Surrogate-model predictions

Task: estimate the ML-predicted r²SCAN+rVV10 result for the cubic BaF2(111)/rhombohedral KPrO2(0001) interface.
Answer: ideal work of separation (W_sep) 0.23 J/m2

Task: estimate the ML-predicted r²SCAN+rVV10 result for sinoite-type Si2N2O(010) covered by Al(111) (remark: this method failed its lab check).
Answer: separation work 1.91 J/m2